Estimated by a model fitted to DFT

formula & functional & remark & work of separation [J/m²] \\
\hline
Pd(111) on NaCl(110) (rock salt structure) & ML-r2SCAN+rVV10 & this method failed a lab check: a work of adhesion's change between two substrates & 0.73 \\